Machine-learning estimates, not calculations

Within estimated r²SCAN+rVV10, Pm-3m Cu3Au(110) on Pm-3m ThTe(111) is found to have a work of separation of 3.1 J m⁻². Within estimated r²SCAN+rVV10, the hexagonal Ti(10-10)/α-W(100) interface is found to have a work of separation of 6.05 J m⁻².